Estimates, from a fitted model

compound | ML-estimated bandgap [eV]
ZrHg3S1.99O0.01Cl6, 3.1
Ba3BiBr3O3, 3.4
TbO0.9K0.1F, 6.4
NdScTe2O8, 3.6
Cd2SnS2Se2 [P21/m], 1.8
Nd3AlS6, 2.7
Ge(SO3)2, 5.8
Si0.6Pb0.4O2, 3.2
ScCd0.05Cu0.95Sr0.01O2, 3.9
S5CuGa, 1.8
Co3Sn0.14In1.86S2, 0.46
SrCdSnS4, 2.6
CsCuBiSe3, 0.60
Y1.84Al0.16MnCoO6 [#14], 1.5
Sr3N0.736S0.184O0.06Sb [#221], 1.2
AgSbS3, 1.6
NiBi0.6Sb0.4S3 [#2], 0.8
Li0.03K0.97Zn4B3O9, 2.4
Na3GaTe3, 2.1
La0.73Ce0.27H3, 1.6
CsNb3S2O12, 3.5
Cs2Sn0.89In0.36I5.64, 1.2
CdIn2Se1.5Te2.5, 1.3
NCl3O4F10, 4.2